- MgGa3Al in Cmce, (100) surface: ML-r²SCAN surface energy γ 0.72 J/m²
- Al0.1875Ga0.8125N–ZnO heterointerface (substrate: GaN(0001)): ML-HSE06 + SOC (remark: this method failed a lab check) band offset VBM(Al0.1875Ga0.8125N) − VBM(ZnO) -0.23 eV
- Hg0.25Cd0.6875Mg0.0625Te/Hg0.125Zn0.125Mg0.75Te on InSb(110): ML-HSE06 + SOC (remark: this method failed a lab check) band offset VBM(Hg0.25Cd0.6875Mg0.0625Te) − VBM(Hg0.125Zn0.125Mg0.75Te) 0.49 eV
- In0.1875Al0.125Ga0.6875As–Hg0.0625Cd0.3125Mg0.625S heterointerface (substrate: GaAs(001)): ML-HSE06 + SOC (remark: this method failed a lab check) band offset CBM(Hg0.0625Cd0.3125Mg0.625S) − CBM(In0.1875Al0.125Ga0.6875As) -0.03 eV